Calculated results with some random noise added

Crystal	System	Method	Result
LaAlO3	Cu atom at an interstitial site in the +1 charge state, rhombohedral	approximate r2SCAN	migration barrier (in all three dimensions) 0.59 eV
diamond cubic Si	Te_Si substitution beside substitutional Ge on the Si sublattice	approximate HSE06	+2/+1 level, VBM-referenced 1.17 eV